Surrogate-model predictions for known or invented materials (not first-principles results).

- MgSc2Ga3BRh10 (space group R-3m, #166): ML-r2SCAN meta-GGA interband ε2 (1.5 eV) 27.8
- NiCrGe2 (space group P21/m): ML-r2SCAN meta-GGA interband ε2 (1.5 eV) 24.4
- Ga16Al3Tb4 (space group P4/mmm, #123): ML-r2SCAN meta-GGA interband ε2 (1.5 eV) 44.8
- SnRhAs (space group Pmn2_1, #31): ML-r2SCAN meta-GGA interband ε2 (1.5 eV) 15.3